Pd6Au5Sn (P2/m, no. 10) by ML-r²SCAN -> plasmonic quality −ε1/ε2 at 633 nm 0.5
RhPtZr3Sn2 (P6_3/mmc, no. 194) by ML-r²SCAN -> plasmonic quality −ε1/ε2 at 633 nm 0.0